Ti₃C₂Cl₂/monolayer bismuth selenide junction by ML-r²SCAN+rVV10 with HSE06 band edges (remark: this method failed a lab check) -> electron injection barrier -0.62 eV
aluminum(110)/monolayer MoSSe (S side down) junction by ML-r²SCAN+rVV10 with HSE06 band edges (remark: this method failed a lab check) -> electron injection barrier 0.27 eV
palladium(111)/monolayer lead iodide junction by ML-r²SCAN+rVV10 with HSE06 band edges (remark: this method failed a lab check) -> electron injection barrier 0.66 eV
aluminum(100)/monolayer bismuth selenide junction by ML-r²SCAN+rVV10 with HSE06 band edges (remark: this method failed a lab check) -> electron injection barrier -0.80 eV
monolayer PtS2 on Ag(100) by ML-r²SCAN+rVV10 with HSE06 band edges (remark: this method failed a lab check) -> electron injection barrier 0.82 eV
monolayer ZrS2 on Cu(111) by ML-r²SCAN+rVV10 with HSE06 band edges (remark: this method failed a lab check) -> electron injection barrier 0.33 eV
titanium diselenide/monolayer tin diselenide junction by ML-r²SCAN+rVV10 with HSE06 band edges (remark: this method failed a lab check) -> electron injection barrier 0.40 eV
titanium nitride (110)/monolayer WSSe (Se side down) junction by ML-r²SCAN+rVV10 with HSE06 band edges (remark: this method failed a lab check) -> electron injection barrier 0.47 eV
Ti₂CCl₂/monolayer WSSe (S side down) junction by ML-r²SCAN+rVV10 with HSE06 band edges (remark: this method failed a lab check) -> electron injection barrier 0.72 eV
PtTe/monolayer gallium selenide junction by ML-r²SCAN+rVV10 with HSE06 band edges (remark: this method failed a lab check) -> electron injection barrier 1.36 eV
hafnium ditelluride/monolayer tungsten disulfide junction by ML-r²SCAN+rVV10 with HSE06 band edges (remark: this method failed a lab check) -> electron injection barrier 1.06 eV
titanium carbide (100)/monolayer platinum disulfide junction by ML-r²SCAN+rVV10 with HSE06 band edges (remark: this method failed a lab check) -> electron injection barrier 0.72 eV
aluminum(111)/monolayer tin diselenide junction by ML-r²SCAN+rVV10 with HSE06 band edges (remark: this method failed a lab check) -> electron injection barrier 0.43 eV
monolayer WSe2 on Zn(10-10) by ML-r²SCAN+rVV10 with HSE06 band edges (remark: this method failed a lab check) -> electron injection barrier 0.88 eV
molybdenum(110)/monolayer tungsten diselenide junction by ML-r²SCAN+rVV10 with HSE06 band edges (remark: this method failed a lab check) -> electron injection barrier 0.74 eV
tantalum nitride (110)/monolayer arsenene junction by ML-r²SCAN+rVV10 with HSE06 band edges (remark: this method failed a lab check) -> electron injection barrier 0.92 eV
gallium(010)/monolayer platinum diselenide junction by ML-r²SCAN+rVV10 with HSE06 band edges (remark: this method failed a lab check) -> electron injection barrier 0.89 eV
Ti₂CCl₂/monolayer gallium telluride junction by ML-r²SCAN+rVV10 with HSE06 band edges (remark: this method failed a lab check) -> electron injection barrier 1.13 eV
zinc(101̄0)/monolayer palladium disulfide junction by ML-r²SCAN+rVV10 with HSE06 band edges (remark: this method failed a lab check) -> electron injection barrier 0.53 eV
vanadium nitride (100)/monolayer WSi₂N₄ junction by ML-r²SCAN+rVV10 with HSE06 band edges (remark: this method failed a lab check) -> electron injection barrier 0.68 eV
molybdenum(111)/monolayer germanium selenide junction by ML-r²SCAN+rVV10 with HSE06 band edges (remark: this method failed a lab check) -> electron injection barrier 1.04 eV
monolayer MoSi2N4 on Bi(0001) by ML-r²SCAN+rVV10 with HSE06 band edges (remark: this method failed a lab check) -> electron injection barrier 0.30 eV
monolayer ZrS2 on Ag(100) by ML-r²SCAN+rVV10 with HSE06 band edges (remark: this method failed a lab check) -> electron injection barrier 0.31 eV
Cu₃Au(111)/monolayer MoSSe (Se side down) junction by ML-r²SCAN+rVV10 with HSE06 band edges (remark: this method failed a lab check) -> electron injection barrier 0.76 eV